Estimates, from a fitted model

For each compound: ML-estimated band gap [eV]; ML-estimated formation enthalpy [eV per atom]; ML-estimated bulk modulus [GPa]; ML-estimated Debye temperature [K]
strontium rhenium hydride SrReH9 = 3.73 -0.22 26.5 317
tetragonal BiOBr0.9I0.1 (P4/nmm, #129) = 2.29 -1.16 41.8 163
manganese aluminum nitride Mn0.3Al0.7N = 3.14 -1.30 191 740
rubidium scandium zinc telluride RbScZnTe3 = 1.38 -1.14 23.5 170
monoclinic Ag2Al2SeO3 (C2, #5) = 2.40 -1.86 89 294
Ca0.7Ba0.3SiO3 = 6.81 -3.40 91 505
hexagonal Al0.23In0.019Sm0.001Ga0.75N (P6_3mc, #186) = 3.73 -0.92 196 652
Bi2S2.6Se0.4 = 0.87 -0.31 38.9 189
As3Cd2H = 1.05 -0.03 41.9 197
Si0.93Sn0.07 = 0.91 -0.01 89 536
beryllium cadmium telluride BeCd2Te3 = 2.26 -0.47 48.2 190
potassium lithium iron oxide KLiFeO2 = 2.36 -1.74 54 367
Li2CoSn3Se8 = 1.03 -0.63 33.9 202
Cs3P2Cl9 = 3.29 -1.46 11.8 157
H5N4Re (Pmmn) = 3.55 -0.03 19.7 278
AgP3S2O12 = 3.05 -1.75 34.8 321
PrIn(SbO4)2 = 3.30 -2.18 147 418
Rh2O2.97Se0.03 = 1.53 -0.90 242 491
Zn0.98Cd0.02SiAs2 = 1.86 -0.24 76 344
BiCdS2F = 1.44 -1.04 57 210
sodium molybdenum chloride NaMo6Cl13 = 2.54 -1.17 21.5 178
mercury cadmium chloride Hg0.85Cd0.15Cl2 = 4.19 -0.86 17.5 122
GdFe4B6O16 = 2.68 -2.43 170 566
monoclinic ytterbium yttrium niobium oxide Yb0.04Y0.96NbO4 (C2/c, #15) = 4.79 -3.46 171 472
TeBrO = 2.60 -0.76 22.6 167
Rb2SnBr5.83I0.17 = 2.67 -1.43 12.4 126
Dy4Ti(SO)4 = 0.96 -3.03 101 330
ytterbium cesium rubidium selenide YbCs0.85Rb0.15Se2 = 2.07 -1.84 38.6 171
In1.4Al0.6Te3 = 1.29 -0.53 25.1 167
ZnIn2Se1.3Te2.7 = 1.50 -0.55 34.0 189
Sn3SO6 = 3.07 -1.68 67 321
cubic AlGa7As2P6 (F-43m, #216) = 2.18 -0.51 82 409